Estimates, from a fitted model

Panel (b): Mn0.98Zn0.0008Mg0.0092Ca0.01CO3, room-temperature ML-estimated elastic constant C44 44.2 GPa.

The room-temperature ML-estimated elastic constant C44 for Ga2O12Si3Zn3 is approximately 70 GPa.